Estimates for ideal, clean interfaces

ML-predicted r2SCAN+rVV10 predicts that a hexagonal Re(0001)/monoclinic Pt<sub>5</sub>Se<sub>4</sub>(001) junction has a work of separation per unit area of 2.3 J/m2.
ML-predicted r2SCAN+rVV10 gives a pyrochlore Bi<sub>2</sub>Ru<sub>2</sub>O<sub>7</sub>(100)/scheelite-type CaZnF<sub>4</sub>(001) junction (remark: this method failed a lab check: work of separation) a work of separation per unit area of 0.8 J/m2.
ML-predicted r2SCAN+rVV10 gives a cubic SrF<sub>2</sub>(110)/defect chalcopyrite ZnAl<sub>2</sub>Te<sub>4</sub>(100) junction a work of separation per unit area of 0.2 J/m2.
ML-predicted r2SCAN+rVV10 predicts that a MAX-phase V<sub>2</sub>GaC(10-10)/cubic LiZn(100) junction has a work of separation per unit area of 1.7 J/m2.
ML-predicted r2SCAN+rVV10 predicts that P63/mmc TaS2(0001) on Pnma IrSi(101) has a work of separation per unit area of 1.1 J/m2.
ML-predicted r2SCAN+rVV10 predicts that a hexagonal Hf<sub>2</sub>S(0001)/rhombohedral PdCoO<sub>2</sub>(0001) junction has a work of separation per unit area of 6.2 J/m2.
ML-predicted r2SCAN+rVV10 gives a tetragonal Ba<sub>2</sub>Nb<sub>5</sub>O<sub>9</sub>(001)/orthorhombic LaAsTe(101) junction (remark: this method failed a lab check: work of separation) a work of separation per unit area of 1 J/m2.
ML-predicted r2SCAN+rVV10 predicts that P42/nmc Nb4O5(101) on Pnma ZrPtGe(001) has a work of separation per unit area of 2.9 J/m2.
ML-predicted r2SCAN+rVV10 predicts that a monoclinic TaSe<sub>3</sub>(10-1)/pyrochlore Bi<sub>2</sub>Ru<sub>2</sub>O<sub>7</sub>(111) junction has a work of separation per unit area of 0.6 J/m2.
ML-predicted r2SCAN+rVV10 predicts that the orthorhombic perovskite-type LaInO<sub>3</sub>(001)/CuZn(110) interface (remark: this method failed a lab check: a work of adhesion's change between two substrates) has an interface separation energy of 1.4 J/m2.
ML-predicted r2SCAN+rVV10 gives a tetragonal CuGaSe<sub>2</sub>(101)/cubic RbAu(110) junction a work of separation per unit area of 0.7 J/m2.
ML-predicted r2SCAN+rVV10 predicts that R-3m As(0001) on P213 RhSi(111) has a work of separation per unit area of 2.1 J/m2.
ML-predicted r2SCAN+rVV10 gives Fd-3m LaNi2(111) on F-43m ZrCoBi(100) (remark: this method failed a lab check: work of separation) a work of separation per unit area of 2.1 J/m2.
ML-predicted r2SCAN+rVV10 gives Fm-3m Rh2P(110) on Pm-3m NbO(100) a work of separation per unit area of 3.6 J/m2.
ML-predicted r2SCAN+rVV10 predicts that a trigonal TiSe<sub>2</sub>(0001)/cubic GaN(111)A junction (remark: this method failed a lab check: work of separation) has a work of separation per unit area of 1.6 J/m2.
ML-predicted r2SCAN+rVV10 gives a cubic GaAs(110)/trigonal BeF<sub>2</sub>(10-11) junction a work of separation per unit area of 0.3 J/m2.
ML-predicted r2SCAN+rVV10 predicts that a cubic RuAl(100)/tetragonal MoO<sub>2</sub>(001) junction has a work of separation per unit area of 3.2 J/m2.
ML-predicted r2SCAN+rVV10 predicts that a hexagonal Ru(0001)/hexagonal FeSn(0001) junction has a work of separation per unit area of 4.9 J/m2.
ML-predicted r2SCAN+rVV10 predicts that a tetragonal SrNb<sub>4</sub>O<sub>6</sub>(001)/face-centered cubic Pd(111) junction has a work of separation per unit area of 2.1 J/m2.
ML-predicted r2SCAN+rVV10 gives an α-Co<sub>2</sub>Si(001)/cubic LaRh<sub>2</sub>(111) junction a work of separation per unit area of 3.1 J/m2.
ML-predicted r2SCAN+rVV10 gives the ζ-Fe2N-type W<sub>2</sub>C(111)/TiAl(101) interface (remark: this method has passed no lab check, and failed one on pairs that react) an interface separation energy of 3.8 J/m2.
ML-predicted r2SCAN+rVV10 gives an orthorhombic FeAl<sub>6</sub>(111)/bcc Cr(110) junction a work of separation per unit area of 3.8 J/m2.
ML-predicted r2SCAN+rVV10 predicts that a cubic YSb(100)/cubic Laves phase YRh<sub>2</sub>(110) junction has a work of separation per unit area of 2.3 J/m2.
ML-predicted r2SCAN+rVV10 predicts that an orthorhombic YSi(010)/tetragonal TaO<sub>2</sub>(100) junction has a work of separation per unit area of 1.5 J/m2.
ML-predicted r2SCAN+rVV10 gives a monoclinic LaTaO<sub>4</sub>(001)/rhombohedral KErTe<sub>2</sub>(10-14) junction a work of separation per unit area of 0.7 J/m2.
ML-predicted r2SCAN+rVV10 gives a B1 LaBi(100)/tetragonal AcOBr(001) junction (remark: this method failed a lab check: work of separation) a work of separation per unit area of 0.2 J/m2.
ML-predicted r2SCAN+rVV10 predicts that an orthorhombic TiGe<sub>2</sub>(010)/rhombohedral YI<sub>3</sub>(0001) junction (remark: this method failed a lab check: work of separation) has a work of separation per unit area of 0.3 J/m2.
ML-predicted r2SCAN+rVV10 predicts that an orthorhombic RuB<sub>2</sub>(110)/cubic Ag<sub>2</sub>O(110) junction (remark: this method failed a lab check: work of separation) has a work of separation per unit area of 3.1 J/m2.
ML-predicted r2SCAN+rVV10 gives a cubic Ge(100)/cubic Ca<sub>3</sub>SnO(110) junction a work of separation per unit area of 1.4 J/m2.
ML-predicted r2SCAN+rVV10 predicts that I41/amd Sn(101) on I41/amd ThCl4(101) (remark: this method failed a lab check: work of separation) has a work of separation per unit area of 0.2 J/m2.
ML-predicted r2SCAN+rVV10 gives a bct In(110)/α-Ti<sub>2</sub>Se(010) junction a work of separation per unit area of 2.1 J/m2.
ML-predicted r2SCAN+rVV10 predicts that a hexagonal Zr(10-11)/tetragonal InGaSb<sub>2</sub>(001) [zincblende (100)] junction (remark: this method failed a lab check: work of separation) has a work of separation per unit area of 2.5 J/m2.